Rough figures, taken from calculations and perturbed at random

Crystal & System & Method & (0/−1) defect level above the top of the valence band [eV] \\
\hline
m-HfO$_2$ & substitutional Ti impurity at the Hf site neighboring a substitutional Lu impurity at the Hf site (Ti$_{\mathrm{Hf}}$–Lu$_{\mathrm{Hf}}$) & approximate hybrid DFT (HSE06) & 0.32 \\